Machine-learning estimates, not calculations

ML-estimated r2SCAN+rVV10 predicts that CuAu(101) on ThRh3(100) has a work of interfacial separation of 3.33 J m-2.

ML-estimated r2SCAN+rVV10 predicts that PdSi(111) on cubic GaN(110) (remark: this method failed a lab check: work of separation) has a work of interfacial separation of 2.42 J m-2.

ML-estimated r2SCAN+rVV10 predicts that ZnGa2Se4(001) on AgCuS(010) has a work of interfacial separation of 0.95 J m-2.

ML-estimated r2SCAN+rVV10 predicts that Ni2B(101) on SrSn(010) has a work of interfacial separation of 1.9 J m-2.

ML-estimated r2SCAN+rVV10 predicts that NbRh3(111) on CaGa4O7(100) (remark: this method failed a lab check: work of separation) has a work of interfacial separation of 2.5 J m-2.

ML-estimated r2SCAN+rVV10 predicts that Sc5Ge3(10-10) on MoSi2(001) has a work of interfacial separation of 3.32 J m-2.

ML-estimated r2SCAN+rVV10 gives BaSrTi2O6(110) [perovskite (100)] on CaPtO3(010) a work of interfacial separation of 1.53 J m-2.

ML-estimated r2SCAN+rVV10 predicts that LaS(100) on Re(10-10) has a work of interfacial separation of 2.16 J m-2.

ML-estimated r2SCAN+rVV10 gives CaNb2O6(100) on NiTiO3(0001) a work of interfacial separation of 1.63 J m-2.

ML-estimated r2SCAN+rVV10 predicts that Pnma SrRuO3(010) on I4/mmm Rb2HgO2(001) (remark: this method failed a lab check: work of separation) has a work of interfacial separation of 1.78 J m-2.

ML-estimated r2SCAN+rVV10 gives P-3m1 Ta2C(10-10) on P-3m1 Sc2C(0001) a work of interfacial separation of 4.38 J m-2.

ML-estimated r2SCAN+rVV10 gives Pm-3n Mo3Si(100) on Fd-3m Ge(111) (remark: this method failed a lab check: work of separation) a work of interfacial separation of 3.15 J m-2.

ML-estimated r2SCAN+rVV10 gives ZnSe(111)B on RuGa2(001) a work of interfacial separation of 1.16 J m-2.

ML-estimated r2SCAN+rVV10 predicts that TbAs(100) on TmN(100) (remark: this method failed a lab check: work of separation) has a work of interfacial separation of 1.01 J m-2.

ML-estimated r2SCAN+rVV10 gives Ru(0001) on YbHg(110) a work of interfacial separation of 3.06 J m-2.

ML-estimated r2SCAN+rVV10 predicts that I4/mmm TiH2(101) on P63/mmc LiO(10-12) (remark: this method failed a lab check: work of separation) has a work of interfacial separation of 3.46 J m-2.